Learned estimates of DFT results for real and hypothetical materials (not first-principles results).

| crystal | functional | result |
|---|---|---|
| GaAsSb (43.75% Sb)/AlGaSb (87.5% Al) interface, coherently strained to (110)-oriented InP | ML-HSE06 + SOC | estimated band gap of Al₀.₈₇₅Ga₀.₁₂₅Sb 0.90 eV |
| InAlAs (68.75% In)/AlAsSb (31.25% Sb) interface, coherently strained to (001)-oriented In₀.₇₅Al₀.₂₅As | ML-HSE06 + SOC | estimated band gap of AlAs₀.₆₈₇₅Sb₀.₃₁₂₅ 1.39 eV |
| Si₀.₃₇₅Ge₀.₅₉₃₇₅Sn₀.₀₃₁₂₅/Ge interface, coherently strained to (110)-oriented GaAs | ML-HSE06 + SOC | estimated band gap of Ge 0.69 eV |
| ZnMgTe (75% Zn)/In₀.₅Ga₀.₅As₀.₅Sb₀.₅ interface, coherently strained to (001)-oriented GaSb | ML-HSE06 + SOC | estimated band gap of In₀.₅Ga₀.₅As₀.₅Sb₀.₅ 0.320 eV |
| ZnCdSe (25% Zn)/ZnTe interface, coherently strained to (001)-oriented MgS₀.₃₁₂₅Se₀.₆₈₇₅ | ML-HSE06 + SOC | estimated band gap of ZnTe 1.93 eV |
| InAs/In0.25Ga0.75As0.3125P0.6875 on InP(001) | ML-HSE06 + SOC | estimated band gap of In₀.₂₅Ga₀.₇₅As₀.₃₁₂₅P₀.₆₈₇₅ 1.01 eV |
| In₀.₁₂₅Al₀.₃₁₂₅Ga₀.₅₆₂₅As/Si interface, coherently strained to (001)-oriented Si₀.₇₅Ge₀.₂₅ | ML-HSE06 + SOC | estimated band gap of Si 1.05 eV |
| GaAs/ZnTe interface, coherently strained to (110)-oriented GaP | ML-HSE06 + SOC | estimated band gap of ZnTe 0.91 eV |
| AlSb/AlGaN (87.5% Al) interface, coherently strained to (0001)-oriented GaN | ML-HSE06 + SOC | estimated band gap of Al₀.₈₇₅Ga₀.₁₂₅N 4.19 eV |
| AlGaAs (25% Al)/In₀.₅Al₀.₂₅Ga₀.₂₅P interface, coherently strained to (001)-oriented GaAs | ML-HSE06 + SOC | estimated band gap of In₀.₅Al₀.₂₅Ga₀.₂₅P 2.20 eV |
| Al0.5625Ga0.4375Sb/Hg0.0625Cd0.9375S on InAs0.6875P0.3125(001) | ML-HSE06 + SOC | estimated band gap of Hg₀.₀₆₂₅Cd₀.₉₃₇₅S 1.77 eV |
| InAsP (50% P)/InGaSb (18.75% In) interface, coherently strained to (001)-oriented GaAs | ML-HSE06 + SOC | estimated band gap of In₀.₁₈₇₅Ga₀.₈₁₂₅Sb 0.368 eV |
| GaP/SiGe (28.125% Ge) interface, coherently strained to (001)-oriented Si₀.₅Ge₀.₅ | ML-HSE06 + SOC | estimated band gap of Si₀.₇₁₈₇₅Ge₀.₂₈₁₂₅ 0.93 eV |
| In₀.₁₈₇₅Al₀.₃₇₅Ga₀.₄₃₇₅As/Al₀.₀₆₂₅Ga₀.₉₃₇₅As₀.₈₁₂₅Sb₀.₁₈₇₅ interface, coherently strained to (001)-oriented InP | ML-HSE06 + SOC | estimated band gap of Al₀.₀₆₂₅Ga₀.₉₃₇₅As₀.₈₁₂₅Sb₀.₁₈₇₅ 0.70 eV |
| InGaP (87.5% In)/GaAsSb (81.25% Sb) interface, coherently strained to (001)-oriented InP | ML-HSE06 + SOC | estimated band gap of GaAs₀.₁₈₇₅Sb₀.₈₁₂₅ 0.638 eV |
| Si/GaP0.6875Sb0.3125 on GaP(001) | ML-HSE06 + SOC | estimated band gap of GaP₀.₆₈₇₅Sb₀.₃₁₂₅ 0.96 eV |
| InAlAs (25% In)/In₀.₅Al₀.₃₁₂₅Ga₀.₁₈₇₅P interface, coherently strained to (110)-oriented InP | ML-HSE06 + SOC | estimated band gap of In₀.₅Al₀.₃₁₂₅Ga₀.₁₈₇₅P 1.60 eV |
| InAs/Al₀.₂₅Ga₀.₇₅As₀.₁₂₅Sb₀.₈₇₅ interface, coherently strained to (001)-oriented GaAs | ML-HSE06 + SOC | estimated band gap of Al₀.₂₅Ga₀.₇₅As₀.₁₂₅Sb₀.₈₇₅ 0.71 eV |
| AlP/MgS interface, coherently strained to (001)-oriented GaAs | ML-HSE06 + SOC | estimated band gap of MgS 4.45 eV |
| GaAsSb (31.25% Sb)/GaSb interface, coherently strained to (001)-oriented InP | ML-HSE06 + SOC | estimated band gap of GaSb 0.66 eV |
| In₀.₃₁₂₅Ga₀.₆₈₇₅As₀.₇₅Sb₀.₂₅/In₀.₄₃₇₅Al₀.₄₃₇₅Ga₀.₁₂₅As₀.₈₁₂₅Sb₀.₁₈₇₅ interface, coherently strained to (001)-oriented InP | ML-HSE06 + SOC | estimated band gap of In₀.₄₃₇₅Al₀.₄₃₇₅Ga₀.₁₂₅As₀.₈₁₂₅Sb₀.₁₈₇₅ 1.09 eV |
| In0.1875Al0.8125As0.25Sb0.75/AlSb on InP(110) | ML-HSE06 + SOC | estimated band gap of AlSb 0.96 eV |
| In0.8125Al0.1875As0.4375Sb0.5625/In0.625Al0.375Sb on InSb(001) | ML-HSE06 + SOC | estimated band gap of In₀.₆₂₅Al₀.₃₇₅Sb 0.498 eV |
| AlGaAs (37.5% Al)/GaSb interface, coherently strained to (001)-oriented GaAs | ML-HSE06 + SOC | estimated band gap of GaSb 0.530 eV |